Estimates for ideal, clean interfaces

## Zr3GeO8(001) deposited on LiTa3O8(110)
ML-estimated r2SCAN+rVV10 results
work of separation: 1.02 J/m²

## Mo3B2(100) deposited on CaH2(011)
ML-estimated r2SCAN+rVV10 results
remark: this method failed a lab check: work of separation
work of separation: 2.64 J/m²